Values estimated by a neural network for materials that may not exist (not calculations).

Formula  Symmetry  Case  Theory  Remark  Result
fcc Pt  -  single iron impurity atom  ML-r2SCAN  -  impurity solution energy relative to its pure element -1.36 eV
Y0.8Ta0.2O1.7–Ge interface  -  -  ML-r²SCAN with hybrid band edges, after melting in r²SCAN  this method failed a lab check  conduction band discontinuity (insulator minus the semiconductor) 2.51 eV
Tb5As4Se  I4/m, tetragonal  -  ML-r2SCAN  -  resistivity ρ at 300 K 19.1 μΩ-cm
CsErS2  P63/mmc, hexagonal  Cs vacancy hopping, ion charge: 1, path: the easiest  ML-HSE06 on a learned potential's paths  -  activation energy for migration 0.46 eV
leiteite (ZnAs2O4)  -  -  ML-r2SCAN  -  hole effective mass mh* 3.16 m0
Mg4B7C2N7O8  P-1, triclinic  vacant O site (Va_O)  ML-r²SCAN+rVV10 with HSE06 band edges  further charges may be stable  E(0/1-) - E_VBM 5.10 eV
Er2SiO5  P21/c, monoclinic  -  ML-r²SCAN and r²SCAN+rVV10  -  ε∞ 3.52
Cu2Au3  R-3m  -  ML-r2SCAN  -  elastic shear modulus 28.6 GPa
CaSiAs2  P2, monoclinic  -  ML-HSEsol  -  static relative permittivity 17.1
Ag3GaSiO5  C2221, orthorhombic  (130) slab  ML-r2SCAN  -  surface formation energy 0.79 J m⁻²
crystalline La electrode on ZrO2  -  -  ML-r2SCAN  a learned potential made the glass; this method failed a lab check  eWF 3.56 eV
Al0.625Ga0.375As0.1875P0.8125/GaAs0.5625P0.4375 on AlAs0.4375P0.5625(001)  -  -  ML-HSE06 with spin–orbit coupling  this method failed a lab check  hole barrier from the first layer into the second layer -0.53 eV
Mg4Zn6N5F5  I-4, tetragonal  -  ML-r2SCAN  -  K0 99 GPa
Hg4TeSe3  I-42m, tetragonal  -  ML-r²SCAN+rVV10  -  E_form -0.21 eV/atom
Be4B/CdSe (000-1) metal-semiconductor junction  -  -  ML-r2SCAN  -  interface energy 0.78 J m⁻²
Pb0.5Sr0.5TiO3/NaNbO3 heterojunction on a (001) CaZr0.5Ge0.5O3 substrate  -  -  an ML model of a dielectric-dependent hybrid with spin–orbit coupling  this method failed a lab check  hole barrier from the first layer into the second layer 1.28 eV
a-Ge-Se-Sb-Te (21 at.% Se, 14 at.% Sb and 12 at.% Te, balance Ge)  -  -  ML-HSE06  a learned potential made the glass  estimated energy gap excluding band tails 1.38 eV
Ba3Bi2WO9  P-3c1  (0001) surface, from the bulk band edges  ML-HSE06  -  ionization potential (IP) 3.74 eV
YTe2Zn3  P6/mmm, hexagonal  (10-11) slab  ML-r2SCAN  -  work function Φ 3.91 eV
SrSc2O4  Fd-3m, cubic  interstitial Ho atom (Ho_i), at the allowed chemical potentials that minimize its formation energy  ML-r²SCAN with HSE06 band edges  further charges may be stable  energy of defect formation with the Fermi level at the gap centre -0.11 eV
Mg4In4Sn3S15  R-3m, rhombohedral  -  ML-HSE06  -  estimated bandgap energy 0.00 eV
amorphous Zr-Sb-Ge alloy (19 at.% Sb and 4 at.% Ge, balance Zr)  -  -  ML-r²SCAN+rVV10  a learned potential made the glass  material density 6.62 g/cc
bilayer BiAsO3  -  -  ML-r²SCAN+rVV10  this method failed a lab check  separation energy per unit area 0.372 J m⁻²
ThTiO4  P2/c, monoclinic  (10-1) slab  ML-r2SCAN  -  surface formation energy 1.14 J m⁻²